ML estimates for materials that may not exist

With ML-r2SCAN, we obtain for CrCo₂GeMo₉N₇ (space group P3̄) a formation energy of -0.37 eV/atom.
Calculations on the palladium titanium fluoride Pd₅Ti₂F₂ (space group P1) with ML-r2SCAN yield a formation energy of -1.29 eV/atom.